# ML estimates for materials that may not exist (not simulated directly)

With ML-HSE06 with spin–orbit coupling, we obtain for the Si₀.₈₁₂₅Ge₀.₁₈₇₅/Al₀.₂₅Ga₀.₇₅As₀.₈₁₂₅Sb₀.₁₈₇₅ interface, strained to GaAs (001) (remark: this method failed a lab check) a conduction band offset E_c(Al₀.₂₅Ga₀.₇₅As₀.₈₁₂₅Sb₀.₁₈₇₅) − E_c(Si₀.₈₁₂₅Ge₀.₁₈₇₅) of 0.7 eV.
With ML-HSE06 with spin–orbit coupling, we obtain for the In₀.₆₈₇₅Al₀.₃₁₂₅P/CdSe interface, strained to Si₀.₂₁₈₇₅Ge₀.₇₈₁₂₅ (110) (remark: this method failed a lab check) a conduction band offset E_c(CdSe) − E_c(In₀.₆₈₇₅Al₀.₃₁₂₅P) of -0.8 eV.
Calculations on Al0.9375Ga0.0625N/In0.375Al0.1875Ga0.4375N on GaN(0001) with ML-HSE06 with spin–orbit coupling (remark: this method failed a lab check) yield a conduction band offset E_c(In₀.₃₇₅Al₀.₁₈₇₅Ga₀.₄₃₇₅N) − E_c(Al₀.₉₃₇₅Ga₀.₀₆₂₅N) of -1.6 eV.
With ML-HSE06 with spin–orbit coupling, we obtain for the MgS₀.₉₃₇₅Se₀.₀₆₂₅/In₀.₃₇₅Al₀.₁₂₅Ga₀.₅P interface, strained to GaAs (110) (remark: this method failed a lab check) a conduction band offset E_c(In₀.₃₇₅Al₀.₁₂₅Ga₀.₅P) − E_c(MgS₀.₉₃₇₅Se₀.₀₆₂₅) of -0.3 eV.
Calculations on the In₀.₀₆₂₅Al₀.₄₃₇₅Ga₀.₅N/In₀.₂₅Ga₀.₇₅N interface, strained to Al₀.₀₆₂₅Ga₀.₉₃₇₅N (0001) with ML-HSE06 with spin–orbit coupling (remark: this method failed a lab check) yield a conduction band offset E_c(In₀.₂₅Ga₀.₇₅N) − E_c(In₀.₀₆₂₅Al₀.₄₃₇₅Ga₀.₅N) of -1.0 eV.
With ML-HSE06 with spin–orbit coupling, we obtain for the GaAs₀.₃₁₂₅P₀.₆₈₇₅/GaAs₀.₁₂₅P₀.₈₇₅ interface, strained to InAs (001) (remark: this method failed a lab check) a conduction band offset E_c(GaAs₀.₁₂₅P₀.₈₇₅) − E_c(GaAs₀.₃₁₂₅P₀.₆₈₇₅) of 0.0 eV.
With ML-HSE06 with spin–orbit coupling, we obtain for the In₀.₃₇₅Al₀.₆₂₅As/In₀.₃₁₂₅Al₀.₆₈₇₅As₀.₇₅Sb₀.₂₅ interface, strained to GaSb (110) (remark: this method failed a lab check) a conduction band offset E_c(In₀.₃₁₂₅Al₀.₆₈₇₅As₀.₇₅Sb₀.₂₅) − E_c(In₀.₃₇₅Al₀.₆₂₅As) of 0.2 eV.
Calculations on the In₀.₃₇₅Ga₀.₆₂₅As/AlAs₀.₃₇₅Sb₀.₆₂₅ interface, strained to GaAs (001) with ML-HSE06 with spin–orbit coupling (remark: this method failed a lab check) yield a conduction band offset E_c(AlAs₀.₃₇₅Sb₀.₆₂₅) − E_c(In₀.₃₇₅Ga₀.₆₂₅As) of 0.4 eV.
Calculations on Zn0.25Mg0.75S0.4375Te0.5625/Cd0.6875Mg0.3125Se on ZnTe(001) with ML-HSE06 with spin–orbit coupling (remark: this method failed a lab check) yield a conduction band offset E_c(Cd₀.₆₈₇₅Mg₀.₃₁₂₅Se) − E_c(Zn₀.₂₅Mg₀.₇₅S₀.₄₃₇₅Te₀.₅₆₂₅) of -1.0 eV.
Calculations on the GaAs₀.₇₅P₀.₂₅/Al₀.₆₂₅Ga₀.₃₇₅Sb interface, strained to InP (001) with ML-HSE06 with spin–orbit coupling (remark: this method failed a lab check) yield a conduction band offset E_c(Al₀.₆₂₅Ga₀.₃₇₅Sb) − E_c(GaAs₀.₇₅P₀.₂₅) of 0.6 eV.
Calculations on the Al₀.₃₇₅Ga₀.₆₂₅As₀.₆₈₇₅P₀.₃₁₂₅/AlAs₀.₆₈₇₅Sb₀.₃₁₂₅ interface, strained to Al₀.₄₃₇₅Ga₀.₅₆₂₅P (110) with ML-HSE06 with spin–orbit coupling (remark: this method failed a lab check) yield a conduction band offset E_c(AlAs₀.₆₈₇₅Sb₀.₃₁₂₅) − E_c(Al₀.₃₇₅Ga₀.₆₂₅As₀.₆₈₇₅P₀.₃₁₂₅) of -0.5 eV.
With ML-HSE06 with spin–orbit coupling, we obtain for the GaN/Mg₀.₃₁₂₅Zn₀.₆₈₇₅O interface, strained to Al₀.₆₂₅Ga₀.₃₇₅N (101̄0) (remark: this method failed a lab check) a conduction band offset E_c(Mg₀.₃₁₂₅Zn₀.₆₈₇₅O) − E_c(GaN) of 0.0 eV.
With ML-HSE06 with spin–orbit coupling, we obtain for the GaAs₀.₃₁₂₅Sb₀.₆₈₇₅/In₀.₈₁₂₅Al₀.₀₆₂₅Ga₀.₁₂₅As interface, strained to InP (001) (remark: this method failed a lab check) a conduction band offset E_c(In₀.₈₁₂₅Al₀.₀₆₂₅Ga₀.₁₂₅As) − E_c(GaAs₀.₃₁₂₅Sb₀.₆₈₇₅) of -0.6 eV.
Calculations on Zn0.75Cd0.25S0.5Te0.5/In0.5Al0.5As0.875P0.125 on Zn0.3125Cd0.6875Se(110) with ML-HSE06 with spin–orbit coupling (remark: this method failed a lab check) yield a conduction band offset E_c(In₀.₅Al₀.₅As₀.₈₇₅P₀.₁₂₅) − E_c(Zn₀.₇₅Cd₀.₂₅S₀.₅Te₀.₅) of -0.1 eV.
Calculations on GaAs0.5625Sb0.4375/In0.25Al0.75As0.875Sb0.125 on GaAs(001) with ML-HSE06 with spin–orbit coupling (remark: this method failed a lab check) yield a conduction band offset E_c(In₀.₂₅Al₀.₇₅As₀.₈₇₅Sb₀.₁₂₅) − E_c(GaAs₀.₅₆₂₅Sb₀.₄₃₇₅) of 0.0 eV.
With ML-HSE06 with spin–orbit coupling, we obtain for the GaP/GaP₀.₈₇₅Sb₀.₁₂₅ interface, strained to ZnS (110) (remark: this method failed a lab check) a conduction band offset E_c(GaP₀.₈₇₅Sb₀.₁₂₅) − E_c(GaP) of -0.2 eV.